These calculated values have been blurred a little, so none is exact

approximate r2SCAN gives Sb migration by the interstitial mechanism in Al2O3 [R-3c] (corundum, charge -1) (remark: In r2SCAN a form with the displaced host atom further from the guest, or the host further rearranged, lies up to 0.2 eV below the lowest compact form) an E_m (3D) of 1.14 eV. approximate r2SCAN predicts that Zn migration by the interstitial mechanism in GaSb [F-43m] (zinc-blende, charge 0) (remark: At the lowest form or the saddle a carrier is only weakly bound, and spreads over much of the supercell) has an E_m (3D) of 0.69 eV. approximate r2SCAN predicts that Zr migration by the interstitial mechanism in In2O3 [Ia-3] (bixbyite, charge +4) (remark: In r2SCAN a form with the displaced host atom further from the guest, or the host further rearranged, lies up to 0.8 eV below the lowest compact form; The lowest form's or the saddle's largest moves, in the smaller cell and then in HSE06, add up to over 0.8 Å, so HSE06's value is less sure) has an E_m (3D) of 1.33 eV.